crystal & space group & system & method & remark & result \\
\hline
U3TlC2 & P63/mmc & (0001) surface & ML-PBEsol & - & specific surface energy 1.29 J/m2 \\
amorphous Ge24Mg18Te42Se16 & - & - & ML-r2SCAN with HSE06's shift & a learned potential made the glass; this method failed a lab check & estimated E$_{Tauc}$ 1.03 eV \\
1L-GaSe on a NiSi$_2$ (110) electrode & - & - & ML-r2SCAN+rVV10 & - & work of separation without relaxation 0.33 J/m2 \\
cubic BAs (100) on a Ruddlesden-Popper Ba$_2$ZrS$_4$ (001) substrate & - & - & ML-r2SCAN+rVV10 with HSE06 band edges & - & valence band offset (BAs relative to Ba$_2$ZrS$_4$) 2.03 eV \\
tetragonal NaLaSe$_2$(1 0 1) surface & I4$_1$/amd, No. 141 & - & ML-r2SCAN+rVV10 & - & ionization potential 5.06 eV \\
monoclinic Li$_5$Cu$_3$Pt$_3$GeN$_{12}$ & C2, No. 5 & - & ML-r2SCAN+U & - & K$_0$ 119 GPa \\
a-Al$_{65}$N$_{35}$ (2.535 g/cc) & - & - & ML-r2SCAN & a learned potential made the glass & static relative permittivity ε$_r$ 11.5 \\
tetragonal K$_3$CaSn$_2$I$_9$ & P$\bar{4}$, No. 81 & - & ML-r2SCAN+rVV10 & without LO-TO splitting & highest-frequency Γ mode without LO–TO splitting 161 cm^-1 \\
orthorhombic BaZnOS (010) on a hexagonal MnSb (10$\bar{1}$0) substrate & - & - & ML-r2SCAN+rVV10 & this method failed a lab check & work of separation 0.52 J/m2 \\
Ta (110)/sinoite-type Si$_2$N$_2$O (110) & - & - & ML-r2SCAN+rVV10 with HSE06 band edges & - & Schottky barrier height for electrons 3.62 eV \\
amorphous La67B33 oxide & - & - & ML-r2SCAN+rVV10 & a learned potential made the glass & formation energy per atom (E$_{form}$) -3.45 eV per atom \\
amorphous Si53Sr47 oxynitride with 17% N & - & - & ML-r2SCAN & a learned potential made the glass & estimated band gap including tail states 3.34 eV \\
Sr2CrN3 & P-1 & Se on N's site, in the growth that favours it most & ML-r2SCAN with HSE06 band edges & further charges may be stable & E$_{form}$ (E$_F$ at midgap) 2.43 eV \\
monoclinic C$_{13}$H$_{12}$O$_3$ & P2$_1$, No. 4 & - & ML-r2SCAN+rVV10 & - & valence-band hole effective mass 9.2 m0 \\
monoclinic CoCuSb$_4$O$_{12}$ & Cm, No. 8 & interchange of one Co atom and one Sb atom, charge: 0 & ML-r2SCAN & - & total energy change on exchanging the positions of two nearby atoms 1.05 eV \\
tetragonal BiLiOSe & P4/nmm, No. 129 & - & ML-r2SCAN & - & optical permittivity ε$_{opt}$ 9.6 \\